# Values estimated by a neural network for real and hypothetical materials

With an ML model of a dielectric-dependent hybrid + SOC, we obtain for the LaLuO<sub>3</sub>/BaZrO<sub>3</sub> heterojunction on La<sub>0.5</sub>Bi<sub>0.5</sub>In<sub>0.5</sub>Y<sub>0.5</sub>O<sub>3</sub>(001) (remark: this method failed a lab check) an E<sub>v</sub>(first layer) - E<sub>v</sub>(second layer) of 0.65 eV.
With ML-r²SCAN with HSE06 band edges, we obtain for interstitial In in HfIn3Ga3Si5N14 (P-1) (in the growth that favours it most) (remark: further charges may be stable) a defect formation energy E^f for a mid-gap Fermi level of 5.08 eV.
Calculations on CuTiO2(SeO3) (P1) with ML-DFT-HSE06 yield a predicted band-gap energy of 3.16 eV.
Calculations on BFMg<sub>2</sub>O<sub>3</sub> (Pnma) with ML-DFT-r2SCAN yield a hole effective mass of 3.5 mₑ.
With ML-DFT-r2SCAN, we obtain for Ag<sub>2</sub>Gd<sub>3</sub>Y<sub>3</sub>Zn<sub>11</sub> (C2) a shear modulus of 36.0 GPa.
With ML-DFT-r2SCAN, we obtain for amorphous Ga<sub>0.63</sub>Al<sub>0.34</sub>Ti<sub>0.03</sub>O<sub>1.319</sub>N<sub>0.13</sub> (remark: a learned potential made the glass) a formation energy per atom of -2.41 eV atom⁻¹.
Calculations on Al<sub>4</sub>GeSSe<sub>6</sub> (P-3m1) with ML-r²SCAN+rVV10 (remark: without LO-TO splitting) yield a top zone-centre optical mode of 471 1/cm.
Calculations on a (110)-oriented InPrPt<sub>4</sub> surface (F-43m) with ML-DFT-r2SCAN yield a r2SCAN-calculated hydrogen adsorption energy ΔE_H of -0.74 eV.
With ML-r²SCAN with HSE06 band edges, we obtain for a Co<sub>Cu</sub> center in Cu<sub>2</sub>GeS<sub>4</sub>Sr (P3<sub>2</sub>21) (Δμ at the growth limit of lowest defect ΔH<sub>f</sub>) (remark: further charges may be stable) a defect formation energy E^f for a mid-gap Fermi level of 0.64 eV.
Calculations on amorphous 88.1HfO<sub>2</sub>–8.3TiO<sub>2</sub>–3.6La<sub>2</sub>O<sub>3</sub> (mol%) with ML-r²SCAN+rVV10 (remark: a learned potential made the glass) yield a density (d) of 8.85 g/cm^3.
Calculations on a Va<sub>B</sub><sup>×</sup> center in B<sub>8</sub>Ga<sub>2</sub>Y<sub>5</sub> (P4/mbm) (B-rich conditions) with ML-DFT-r2SCAN yield an E<sub>form</sub> of 1.74 eV.
Calculations on Hf(0001) on LiYF4(112) (scheelite structure) with ML-r²SCAN+rVV10 with HSE06 band edges yield an n-SBH of 3.26 eV.